{"formula": "Ti2Co3Ge", "sg": "P63/mmc", "xc": "ML-DFT (r2SCAN)", "Debye temperature [K]": 444}
{"formula": "intermetallic Pd5Au4Ga4", "sg": "I4/m", "xc": "ML-DFT (r2SCAN)", "Debye temperature [K]": 198}
{"formula": "NaSr(CO3)F", "sg": "P-6m2", "xc": "ML-DFT (r2SCAN)", "Debye temperature [K]": 420}
{"formula": "intermetallic Pd4InBi7", "sg": "P-43m", "xc": "ML-DFT (r2SCAN)", "Debye temperature [K]": 146}
{"formula": "Ca6Ta5Sc", "sg": "Cmmm", "xc": "ML-DFT (r2SCAN)", "Debye temperature [K]": 212}
{"formula": "Ca4Mg8InSn2N9", "sg": "P42/nnm", "xc": "ML-DFT (r2SCAN)", "Debye temperature [K]": 538}
{"formula": "Y3Cu2Zn4", "sg": "C2/m", "xc": "ML-DFT (r2SCAN)", "Debye temperature [K]": 273}
{"formula": "intermetallic TaW5", "sg": "Cmmm", "xc": "ML-DFT (r2SCAN)", "Debye temperature [K]": 363}